Properties predicted by machine learning for possibly hypothetical materials.

monoclinic S₃₁SeSi₁₆ (space group C2, No. 5) was studied in ML-r²SCAN+rVV10, where its E_coh per atom equals 4.35 eV per atom.